Estimated by a model fitted to DFT

| compound | functional | remark | work of separation [J/m²] |
|---|---|---|---|
| film of Mo<sub>2</sub>GaC(0001) on Sc<sub>2</sub>C(0001) | ML-predicted r2SCAN+rVV10 | - | 3.68 |
| film of LaCu<sub>2</sub>(10-11) on ScPt<sub>3</sub>(110) | ML-predicted r2SCAN+rVV10 | - | 4.03 |
| In(101) on zinc blende-structured BN(110) | ML-predicted r2SCAN+rVV10 | this method failed its lab check | 0.64 |
| film of Si<sub>3</sub>Ge(110) [diamond structure (100)] on InAs(100) | ML-predicted r2SCAN+rVV10 | - | 2.04 |
| cubic Rb2PtCl6 (110) with a cubic FeNi3 (110) overlayer | ML-predicted r2SCAN+rVV10 | this method failed a lab check: work of separation | 0.94 |
| film of CoSn(10-10) on Ag<sub>2</sub>BaGeS<sub>4</sub>(100) | ML-predicted r2SCAN+rVV10 | this method failed a lab check: work of separation | 1.36 |
| TiN(001) on HfO2(001) (tetragonal zirconia structure) | ML-predicted r2SCAN+rVV10 | this method failed a lab check: a work of adhesion's change between two substrates | 1.02 |
| film of NiB(111) on InSe(0001) [P-6m2] | ML-predicted r2SCAN+rVV10 | this method failed a lab check: work of separation | 0.34 |
| film of BaO(100) on CaF<sub>2</sub>(111) | ML-predicted r2SCAN+rVV10 | - | 0.31 |
| film of ScAl<sub>3</sub>(110) on PbF<sub>2</sub>(110) | ML-predicted r2SCAN+rVV10 | this method failed a lab check: work of separation | 1.65 |
| film of LiZn(100) on FePd(001) | ML-predicted r2SCAN+rVV10 | - | 2.8 |
| R-3m RbDyO2(0001) on Fm-3m GeTe(110) | ML-predicted r2SCAN+rVV10 | - | 0.3 |